Surrogate-model predictions

{"compound": "wurtzite GaN", "system": "one K atom in an interstitial position and K occupying one Ga site on neighbouring sites", "method": "ML-estimated HSE06", "remark": "shallow levels aren't counted", "+1/0 level, VBM-referenced [eV]": 0.71}
{"compound": "cubic Y2O3", "space_group": "Ia-3", "system": "Ti on Y's site next to Zn on Y's site", "method": "estimated HSE06", "remark": "shallow levels aren't counted", "position of the 0/-1 level above the VBM [eV]": 4.09}
{"compound": "zinc-blende BAs", "system": "Na_B-H_i pair", "method": "estimated HSE06", "remark": "shallow levels aren't counted", "ε(+1/0) − E_V [eV]": 0.41}
{"compound": "monoclinic ZrO2", "space_group": "P21/c", "system": "complex of Be on the Zr site and substitutional In on the Zr sublattice", "method": "estimated HSE06", "remark": "shallow levels aren't counted", "thermodynamic +1/0 level above the valence band [eV]": 0.72}
{"compound": "zinc-blende ZnS", "system": "Ga atom occupying a Zn site paired with Si substituting for Zn", "method": "ML-estimated HSE06", "remark": "shallow levels aren't counted", "(+1/-1) level measured from the valence band maximum [eV]": 3.1}
{"compound": "rock-salt MgO", "system": "Zn_Mg-C_i complex", "method": "estimated HSE06", "remark": "shallow levels aren't counted", "0/-1 level, VBM-referenced [eV]": 4.69}
{"compound": "4H-SiC", "system": "La atom occupying a Si site next to interstitial C", "method": "ML-predicted HSE06", "remark": "shallow levels aren't counted", "0/-1 charge-state transition energy above the VBM [eV]": 2.15}
{"compound": "sinoite (Si2N2O)", "system": "1NN complex of F at an interstitial site with substitutional B on the Si site", "method": "surrogate HSE06", "remark": "shallow levels aren't counted", "transition level above valence band (-1/-2) [eV]": 2.72}
{"compound": "polar orthorhombic HfO2", "system": "N substituting for O in the first coordination shell of B on the Hf sublattice", "method": "estimated HSE06", "remark": "shallow levels aren't counted", "-2/-3 level, VBM-referenced [eV]": 5.59}
{"compound": "InGaZnO4", "space_group": "P2/m", "system": "nearest-neighbor pair of a missing Ga atom and Al replacing an In atom, an ordered alloy", "method": "surrogate HSE06", "remark": "shallow levels aren't counted", "+1/0 level relative to the VBM [eV]": 0.5}
{"compound": "monoclinic Ga2O3", "system": "P atom occupying an O site beside Ca on the Ga site", "method": "ML-HSE06", "remark": "shallow levels aren't counted", "ε(0/-1) − E_V [eV]": 3.05}
{"compound": "low quartz (SiO2)", "system": "nearest-neighbour pair of Sb occupying one Si site and a single Be atom replacing Si", "method": "ML-HSE06", "remark": "shallow levels aren't counted", "transition level above valence band (-1/-3) [eV]": 6.55}
{"compound": "BN", "space_group": "F-43m", "system": "single F atom replacing N and an interstitial Cu atom side by side", "method": "ML-HSE06", "remark": "shallow levels aren't counted", "transition level above valence band (+1/0) [eV]": 4.36}
{"compound": "β-Si3N4", "system": "C_Si substitutional defect adjacent to the C-on-Si substitution", "method": "surrogate HSE06", "remark": "shallow levels aren't counted", "transition level above valence band (-1/-2) [eV]": 3.8}
{"compound": "anatase TiO2", "system": "Zn_Ti-Cr_i pair", "method": "ML-HSE06", "remark": "shallow levels aren't counted", "transition level for +5/+4 relative to the VBM [eV]": 0.21}
{"compound": "silicon", "system": "interstitial C next to interstitial Co", "method": "ML-predicted HSE06", "remark": "shallow levels aren't counted", "(0/-1) level measured from the valence band maximum [eV]": 0.87}